Surrogate-model predictions

We ran estimated r²SCAN+rVV10 on Cmcm BaPd(010) on P42/mnm RuO2(110) and found that its work of separation is 2.26 J/m².